Surrogate-model predictions

## zincblende SiGe (space group F-43m), complex of a boron dopant on a silicon site and a sulfur dopant on a germanium site (B_Si–S_Ge), alloy in an ordered configuration
ML-HSE results
remark: shallow levels aren't counted
(+/0) level relative to the valence band maximum: 0.92 eV